Machine-learning estimates, not calculations

When F-43m SiC(110) on Pm-3m BaZrO3(100) is calculated with ML-estimated r2SCAN+rVV10, the work per unit area to separate the interface into two free surfaces is 2.5 J m-2. When an AuZn(110) (Pm-3m)/Sc2Si2O7(110) (C2/m) junction is calculated with ML-estimated r2SCAN+rVV10 (remark: this method failed a lab check: work of separation), the work per unit area to separate the interface into two free surfaces is 0.7 J m-2.